Learned estimates of DFT results for real and hypothetical materials.

FeHfSbO₆ [P-31c] by ML-r²SCAN+U → Debye temperature Θ_D based on the mean phonon frequency ⟨ω⟩ 722 K
Sr₃Hf₂GeO₉ [P-3m1], 300 K by ML-r2SCAN → frequency ω at which the normalized cumulative κ_L reaches 50% 104 cm-1
Bi₂Ge₂O₇ [C2/m] by ML-r²SCAN+rVV10 → energy of cohesion 4.65 eV/atom
AlInSnAsIr₂ [Cm] by ML-r2SCAN → interband imaginary permittivity ε″ at 2 eV 14.3